A fitted model's guesses

* CdMn2FeTe4 in I-42m: ML-DFT-HSE06 estimated least direct gap 2.25 eV
* La$_{7}$Co$_{2}$Ag$_{2}$ in #44: ML-DFT-r2SCAN resistivity times mean free path 33.0 ×10⁻¹⁶ Ω m²
* Cs$_{2}$KLi$_{3}$Ac$_{6}$S$_{12}$ in #63: ML-DFT-r2SCAN hole polaron mass 4.6 m_e
* CaBi$_{2}$NiO$_{6}$ in #146: ML-r2SCAN+U largest spin moment within a sphere 1.74 μB